orthorhombic BaSm$_{2}$PdO$_{5}$(031) surface (No. 62) / ML-r²SCAN (remark: 4f levels left out) / ionization potential: 4.16 eV
triclinic Ca$_{12}$ZrSn$_{5}$O$_{24}$(001) surface (No. 2) / ML-r²SCAN / ionization potential: 4.87 eV
monoclinic BiScSe$_{3}$(010) surface (No. 9) / ML-r²SCAN / ionization potential: 5.75 eV
orthorhombic BiTaCl$_{8}$(101) surface (No. 62) / ML-r2SCAN+rVV10 / ionization potential: 8.06 eV
orthorhombic KCuHfSe$_{3}$(100) surface (No. 62) / ML-r2SCAN+rVV10 / ionization potential: 2.23 eV
rhombohedral ordered Rb$_{0.5}$Na$_{0.5}$InO$_{2}$(11-26) surface (No. 166) / ML-r²SCAN / ionization potential: 4.35 eV
orthorhombic CdZn$_{2}$Si$_{3}$As$_{2}$P$_{4}$(100) surface (No. 43) / ML-r²SCAN / ionization potential: 5.43 eV
triclinic Hf$_{2}$ThGa$_{2}$Cu$_{2}$O$_{11}$(1-10) surface (No. 2) / ML-r²SCAN / ionization potential: 5.96 eV
monoclinic TlHgBr$_{2}$F(001) surface (No. 11) / ML-r2SCAN+rVV10 / ionization potential: 6.62 eV
orthorhombic Zn$_{3}$Fe$_{14}$O$_{24}$(021) surface (No. 44) / ML-r2SCAN+U+rVV10 / ionization potential: 5.86 eV
monoclinic LuHfTaN$_{4}$(101) surface (No. 14) / ML-r²SCAN / ionization potential: 4.48 eV
triclinic MgGaSbTe(111) surface (No. 1) / ML-r2SCAN+rVV10 / ionization potential: 5.15 eV
Th3Ni4Sb4 (I-42m), (110) surface / ML-r²SCAN / ionization potential: 4.10 eV
Ag2ZnNa2Se5 (C2221), (101) surface / ML-r²SCAN / ionization potential: 4.95 eV
orthorhombic BeZn$_{2}$Se$_{3}$(010) surface (No. 44) / ML-r2SCAN+rVV10 / ionization potential: 6.06 eV
orthorhombic La$_{2}$Se$_{3}$ (lanthanum(III) selenide) (No. 62), (013) facet / ML-r²SCAN / ionization potential: 5.15 eV